{"formula": "amorphous Y56Si25Ta19 oxide", "xc": "an ML model of a learned potential", "density [g/cm³]": 5.19}